Estimated by a model fitted to DFT

Pd (111)/TaN-terminated ε-TaN-type TaN (0001) interface / ML-r2SCAN+rVV10 (remark: this method has passed no lab check, and failed one on pairs that react) / work of separation: 2.5 J/m²
NaCl-type TbAs (100) grown on hexagonal LaZn5 (10-10) / ML-r2SCAN+rVV10 / work of separation: 1.8 J/m²
P63/mcm Zr5Al3C(0001) on Fm-3m ThO2(111) / ML-r2SCAN+rVV10 (remark: this method failed a lab check: work of separation) / work of separation: 1.7 J/m²
cubic Laves phase YNi2 (111) grown on cubic YZn (111) / ML-r2SCAN+rVV10 / work of separation: 3.3 J/m²
B2 TlCl (100) grown on orthorhombic La3TaO7 (100) / ML-r2SCAN+rVV10 / work of separation: 1.1 J/m²
Pm-3m RuAl(100) on Fm-3m Ir(100) / ML-r2SCAN+rVV10 / work of separation: 5.4 J/m²
P21/c Ca3WO6(001) on F-43m ScPdSb(100) / ML-r2SCAN+rVV10 / work of separation: 1.2 J/m²
cubic TiN (100) grown on defect chalcopyrite ZnIn2Se4 (100) / ML-r2SCAN+rVV10 (remark: this method failed a lab check: work of separation) / work of separation: 0.6 J/m²
P6222 NbGe2(0001) on P63/mmc Nb2GaC(0001) / ML-r2SCAN+rVV10 / work of separation: 4.6 J/m²
monoclinic Pt3Si (11-1) grown on λ-NdBO3 (011) / ML-r2SCAN+rVV10 (remark: this method failed a lab check: work of separation) / work of separation: 1.2 J/m²
hexagonal MoP (10-11) grown on tetragonal NbRu (111) / ML-r2SCAN+rVV10 / work of separation: 4.3 J/m²
anosovite-type Ta3N5 (001) grown on rhombohedral Al6Ge5 (10-11) / ML-r2SCAN+rVV10 / work of separation: 1.7 J/m²
CrSi2-type NbGe2 (10-10) grown on orthorhombic Ni3B (001) / ML-r2SCAN+rVV10 / work of separation: 4.2 J/m²
TiAl (101)/CoSi (001) interface / ML-r2SCAN+rVV10 (remark: this method has passed no lab check, and failed one on pairs that react) / work of separation: 3.7 J/m²
I41/amd Sn(100) on Im-3m Mo(110) / ML-r2SCAN+rVV10 / work of separation: 3.3 J/m²
Pnma CoB(001) on F-43m InSb(110) / ML-r2SCAN+rVV10 (remark: this method failed a lab check: work of separation) / work of separation: 2 J/m²
Pnma GdAlO3(100) on Pna21 ZnSiN2(010) / ML-r2SCAN+rVV10 / work of separation: 2 J/m²
monoclinic TaSe3 (10-1) grown on orthorhombic Ag3Sn (100) / ML-r2SCAN+rVV10 / work of separation: 0.5 J/m²
Mn5Si3-type Y5Si3 (0001) grown on face-centered cubic Au (110) / ML-r2SCAN+rVV10 / work of separation: 3.8 J/m²
tetragonal Sn (110) grown on cubic ZrRh3 (100) / ML-r2SCAN+rVV10 / work of separation: 3.6 J/m²
Fm-3m LiF(100) on P4/nmm PbBrF(001) / ML-r2SCAN+rVV10 / work of separation: 0.2 J/m²
Im-3m Fe(100) on Fm-3m Ir2P(111) / ML-r2SCAN+rVV10 / work of separation: 3.7 J/m²
Pm-3n V3Sb(111) on P63/mmc Ti2AlN(0001) / ML-r2SCAN+rVV10 / work of separation: 4.1 J/m²
P-6m2 NbN(10-10) on P-6m2 ZrTe(10-10) / ML-r2SCAN+rVV10 / work of separation: 0.4 J/m²
Hf (0001)/GaN (10−10) interface / ML-r2SCAN+rVV10 (remark: this method failed its lab check) / work of separation: 3.1 J/m²
cubic LuPd (100) grown on hexagonal MnSb (10-10) / ML-r2SCAN+rVV10 / work of separation: 2.4 J/m²
Cu (111)/GaN (11−20) interface / ML-r2SCAN+rVV10 (remark: this method failed its lab check) / work of separation: 1.8 J/m²
tetragonal CuGaS2 (110) grown on anosovite-type Ta3N5 (001) / ML-r2SCAN+rVV10 / work of separation: 1.5 J/m²
cubic Nb3Ge (100) grown on cubic Nb3Al2C (100) / ML-r2SCAN+rVV10 / work of separation: 4.5 J/m²
Pb (111)/Y2Si2O7 (111) interface / ML-r2SCAN+rVV10 (remark: this method failed a lab check: a work of adhesion's change between two substrates) / work of separation: 0.5 J/m²
cubic GaP (100) grown on cubic SrS (100) / ML-r2SCAN+rVV10 / work of separation: 0.6 J/m²
orthorhombic ZrSi (010) grown on cubic Cu3NbS4 (100) / ML-r2SCAN+rVV10 (remark: this method failed a lab check: work of separation) / work of separation: 1.3 J/m²